Crystal & Symmetry & Functional & Remark & Result \\
\hline
amorphous Y56Al24Si15Ta5 oxide & - & ML-hybrid DFT (HSE06) & a learned potential made the glass & predicted gap with tail states 5.31 eV \\
PdTe2–MoS2 monolayer interface & - & ML-r²SCAN+rVV10 with HSE06 band edges & this method failed a lab check & electron barrier 0.65 eV \\
trigonal Gd2CF2 & P-3m1, #164 & ML-DFT (r2SCAN) & - & static dielectric constant 34.2 \\
crystalline Nb3Ta on amorphous Al2O3 with 2 O/nm² between them & - & ML-DFT (r2SCAN) & a learned potential made the glass & unrelaxed work of separation 2.55 J/m² \\
tetragonal Y8Ga12Cu3Ag & P422, #89 & ML-DFT (r2SCAN) & - & plasma frequency 2.70 eV \\
triclinic C12H13NO6 & P-1, #2 & ML-DFT (r2SCAN) & - & static dielectric constant 4.39 \\
amorphous As0.31Te0.44Se0.25 & - & ML-r²SCAN+rVV10 & a learned potential made the glass & Young's modulus 17.3 GPa \\
a-Zn0.7La0.3O0.84N0.21 in contact with 4H-SiC & - & ML-r²SCAN with hybrid band edges & a learned potential made the glass; this method failed a lab check & electron barrier -1.15 eV \\